Rough figures, taken from calculations and perturbed at random

We ran approximate hybrid DFT (HSE06) on the V<sub>N</sub>–As<sub>N</sub> pair in GaN (gallium nitride) and found that its charge-state transition level (+1/+3) referenced to the VBM is 0.14 eV.
When the Se<sub>Si</sub>–Ge<sub>Si</sub> pair in Si (silicon) is calculated with approximate hybrid DFT (HSE06), the binding energy E<sub>b</sub> (positive if bound) for E<sub>F</sub> at midgap is 0.07 eV.
When interstitial He diffusion in α-quartz silica (charge state 0) is calculated with approximate DFT (r2SCAN), the migration barrier height along [0 0 1] is 0.06 eV.
We ran approximate hybrid DFT (HSE06) on Nb on Zr's site next to interstitial O in monoclinic ZrO2 (P21/c) and found that its binding energy E<sub>b</sub> (positive if bound) for Nb<sub>Zr</sub><sup>0</sup> + O<sub>i</sub><sup>-2</sup> ⇌ (Nb<sub>Zr</sub>–O<sub>i</sub>)<sup>-2</sup> is 0.35 eV.
We ran approximate hybrid DFT (HSE06) on the N<sub>O</sub>–Al<sub>Hf</sub> pair in HfO<sub>2</sub> (hafnium oxide) (Pca2<sub>1</sub>, #29) and found that its charge-state transition level (-2/-1) referenced to the VBM is 3.03 eV.
When the Zn<sub>Al</sub>–Ga<sub>Al</sub> pair in α-alumina (R-3c, #167) is calculated with approximate hybrid DFT (HSE06), the charge-state transition level (-1/0) referenced to the VBM is 0.57 eV.
We ran approximate hybrid DFT (HSE06) on the V<sub>C</sub>–O<sub>C</sub> pair in 4H-silicon carbide and found that its binding energy E<sub>b</sub> (positive if bound) for O<sub>C</sub><sup>+2</sup> + V<sub>C</sub><sup>+2</sup> ⇌ (O<sub>C</sub>–V<sub>C</sub>)<sup>+4</sup> is -1.81 eV.
We ran approximate DFT (r2SCAN) on migration of the N<sub>O</sub>–V<sub>O</sub> pair in β-gallium oxide (charge state -1) and found that its migration barrier height along [0 1 0] is 3.91 eV.
We ran approximate DFT (r2SCAN) on Si migration by the vacancy mechanism in In2O3 (Ia-3) (bixbyite, on In's site, paired with a vacancy of In, charge -2) and found that its 3D migration energy barrier E<sub>m</sub> is 2.24 eV.
We ran approximate DFT (r2SCAN) on migration of the Ga<sub>Ge</sub>–V<sub>Ge</sub> pair in rutile germanium dioxide (charge state -5) (remark: The guest and the vacancy have formal charges of one sign, so they may repel, and be kept together only by the definition) and found that its migration barrier height along [1 -1 0] is 2.34 eV.
When Ga on Mg's site next to N on O's site in MgO (Fm-3m) is calculated with approximate hybrid DFT (HSE06), the charge-state transition level (0/+1) referenced to the VBM is 1 eV.
When the V<sub>O</sub>–Hf<sub>In</sub> pair in InGaZnO<sub>4</sub> (IGZO) (P2/m, #10) (ordered mixed crystal) is calculated with approximate hybrid DFT (HSE06), the binding energy E<sub>b</sub> (positive if bound) for neutral pair from neutral constituents is -0.73 eV.